Predictions of a model fitted to DFT

When Ti6H10O3 (P-1) is calculated with ML-r2SCAN+rVV10, the E_form is -1.2 eV per atom.
We ran ML-r2SCAN meta-GGA on TiCo2PdPt2 (P4/mmm) and found that its E_form is -0.5 eV per atom.
When RbCrP2O7 (P2/c) is calculated with ML-r2SCAN+U, the E_form is -2.5 eV per atom.
We ran ML-r2SCAN meta-GGA on triclinic Rh₃V(SO₄)₃ (#2) and found that its E_form is -1.3 eV per atom.
We ran ML-r2SCAN meta-GGA on cubic Fr₂CoF₆ (#225) and found that its E_form is -2.5 eV per atom.
We ran ML-r2SCAN meta-GGA on tetragonal GaCu₄Zn₅ (#123) and found that its E_form is -0.1 eV per atom.
When MgLaRuH6 (F-43m) is calculated with ML-HSE06 hybrid DFT, the E_form is -0.4 eV per atom.
When orthorhombic Y₂AlGeSi (#44) is calculated with ML-r2SCAN meta-GGA, the E_form is -0.8 eV per atom.